# Approximate values from a learned model for materials that may not exist (not calculations)

[ML-r²SCAN] monoclinic GeRuSe (P2₁/c, #14): electronic permittivity by r2SCAN = 20.5
[ML-HSE] orthorhombic HfGeS₃ (Pnma, #62): electronic permittivity = 7.09
[ML-HSE] monoclinic Ag₂HfO₃ (Cm, #8): electronic permittivity = 4.70
[ML-r2SCANh] monoclinic LaTaO₄ (P2/c, #13): electronic permittivity = 4.14